* TaS2/1L BiOBr junction: ML-r²SCAN+rVV10 with HSE06 band edges (remark: this method failed a lab check) Φ_Bn 1.23 eV
* monolayer SnSe2 on TaN(100): ML-r²SCAN+rVV10 with HSE06 band edges (remark: this method failed a lab check) Φ_Bn 0.06 eV
* Fe(110)/1L PtS2 junction: ML-r²SCAN+rVV10 with HSE06 band edges (remark: this method failed a lab check) Φ_Bn 1.30 eV
* Mo(111)/1L phosphorene junction: ML-r²SCAN+rVV10 with HSE06 band edges (remark: this method failed a lab check) Φ_Bn 0.85 eV
* graphite/1L MoSSe (S side down) junction: ML-r²SCAN+rVV10 with HSE06 band edges (remark: this method failed a lab check) Φ_Bn 0.21 eV
* HfTe2/1L SnSe junction: ML-r²SCAN+rVV10 with HSE06 band edges (remark: this method failed a lab check) Φ_Bn 1.44 eV
* CuZn(110)/1L Bi2Se3 junction: ML-r²SCAN+rVV10 with HSE06 band edges (remark: this method failed a lab check) Φ_Bn -0.81 eV
* Zn(10-10)/1L SnS2 junction: ML-r²SCAN+rVV10 with HSE06 band edges (remark: this method failed a lab check) Φ_Bn 0.18 eV
* Sn(101)/1L ZrNCl junction: ML-r²SCAN+rVV10 with HSE06 band edges (remark: this method failed a lab check) Φ_Bn 0.18 eV
* Rh(100)/1L PbI2 junction: ML-r²SCAN+rVV10 with HSE06 band edges (remark: this method failed a lab check) Φ_Bn 1.19 eV
* Re(0001)/1L h-BN junction: ML-r²SCAN+rVV10 with HSE06 band edges (remark: this method failed a lab check) Φ_Bn 2.15 eV
* Nb(110)/1L HfS2 junction: ML-r²SCAN+rVV10 with HSE06 band edges (remark: this method failed a lab check) Φ_Bn 0.44 eV
* Zn(0001)/1L TiS3 junction: ML-r²SCAN+rVV10 with HSE06 band edges (remark: this method failed a lab check) Φ_Bn 0.22 eV
* NiAl(110)/1L BiOCl junction: ML-r²SCAN+rVV10 with HSE06 band edges (remark: this method failed a lab check) Φ_Bn -0.01 eV
* Ni(111)/1L α-In2Se3 (tetrahedral In down) junction: ML-r²SCAN+rVV10 with HSE06 band edges (remark: this method failed a lab check) Φ_Bn 0.25 eV
* Pd(110)/1L GeSe junction: ML-r²SCAN+rVV10 with HSE06 band edges (remark: this method failed a lab check) Φ_Bn 1.00 eV
* Tl(10-10)/1L BiOBr junction: ML-r²SCAN+rVV10 with HSE06 band edges (remark: this method failed a lab check) Φ_Bn -0.48 eV
* TiN(100)/1L h-BN junction: ML-r²SCAN+rVV10 with HSE06 band edges (remark: this method failed a lab check) Φ_Bn 1.30 eV
* TiS2/1L α-In2Se3 (octahedral In down) junction: ML-r²SCAN+rVV10 with HSE06 band edges (remark: this method failed a lab check) Φ_Bn 0.47 eV
* Ni(100)/1L ZrS2 junction: ML-r²SCAN+rVV10 with HSE06 band edges (remark: this method failed a lab check) Φ_Bn 0.54 eV
* ZrSiSe/1L WS2 junction: ML-r²SCAN+rVV10 with HSE06 band edges (remark: this method failed a lab check) Φ_Bn 1.16 eV
* Re(10-10)/1L PdSe2 junction: ML-r²SCAN+rVV10 with HSE06 band edges (remark: this method failed a lab check) Φ_Bn 1.26 eV
* Ta2Se/1L WS2 junction: ML-r²SCAN+rVV10 with HSE06 band edges (remark: this method failed a lab check) Φ_Bn 0.25 eV
* PtTe/1L ZrS2 junction: ML-r²SCAN+rVV10 with HSE06 band edges (remark: this method failed a lab check) Φ_Bn 0.29 eV